Estimates, from a fitted model

# ML-estimated band gap [eV]; ML-estimated hardness [GPa]; ML-estimated bulk modulus [gigapascals]; ML-estimated static dielectric constant ε(0); ML-estimated coefficient of thermal conductivity [W/(m K)]
CuTiHoO₄: 2.17, 7.3, 130, 22.5, 1.97
Rb₃Li₂Ni₃ZnI₁₃: 1.62, 1.09, 13, 7.3, 0.53
Ba0.22Sr1.78ZnWO6: 3.65, 7.9, 140, 24.3, 2.35
AgSe5Te8: 0.83, 1.05, 28, 47.6, 0.68
LiErTe₂: 1.86, 1.53, 35, 17.4, 1.50
Na₀.₉₅K₀.₀₅AlTe₂: 2.43, 1.07, 23, 14.4, 0.99
BaCu₂Sn₀.₀₆Ge₀.₉₄S₄: 2.47, 3.69, 63, 10.3, 0.97
SrGd₂Ti₃O₁₀: 3.43, 8.9, 170, 78, 1.55
Na3PS3 (space group R3c): 3.45, 1.24, 24, 8.8, 1.33
Ge₀.₁₉Sn₀.₈₁Sb₂Te₄: 0.36, 0.67, 32, 311, 0.66
CaMg₀.₀₄Cd₁.₉₆P₂: 1.57, 3.27, 63, 19.5, 3.27
Ti0.3Zr0.7O2: 3.78, 9.2, 160, 37.5, 3.46
Bi₀.₇₂Y₀.₂₈VO₄: 2.61, 4.84, 90, 31.8, 1.56
Sn₀.₃Ba₀.₇O: 2.85, 3.86, 55, 20.3, 1.31
CuLaSCl₂: 2.89, 1.57, 49, 12.0, 0.83
F8Hg2K2Pd: 3.01, 1.60, 46, 7.7, 0.86
CrFe₆AgAs₂S₈: 0.54, 4.89, 90, 17.1, 2.21
strontium trisulfide: 2.48, 2.34, 42, 11.3, 1.80
Pb₀.₉Sr₀.₁Se: 0.43, 0.60, 51, 212, 1.03
LiFeW2S8: 1.27, 2.84, 40, 12.7, 2.74
BaIn₂Se₂S₂: 2.78, 1.63, 32, 10.8, 1.02
Li4.85H0.15NBr2: 3.15, 1.76, 26, 8.0, 1.73
Y₁.₉₈Eu₀.₀₂O₂S: 4.74, 6.6, 120, 12.9, 8.0
chalcopyrite MgGeSb₂: 0.87, 3.44, 49, 14.3, 6.3
CsIn₅Hg₄Te₁₂: 1.09, 1.12, 23, 14.8, 0.490
NaC₂O₃N₁₀H₃: 4.48, 1.18, 16, 4.40, 1.68
iridium triselenide: 0.64, 4.81, 100, 15.4, 4.75
GeTeAs: 0.89, 1.82, 31, 18.1, 2.13
Li₅Ga₀.₉₂In₀.₀₈Se₄: 3.10, 2.00, 36, 8.9, 2.52
Cu₂ZnSn₀.₉₂Si₀.₀₈Se₄: 1.07, 2.57, 63, 12.3, 2.99
H2WSiO6: 4.11, 4.70, 39, 9.0, 2.84
LaMnPS: 0.94, 3.04, 64, 18.3, 3.54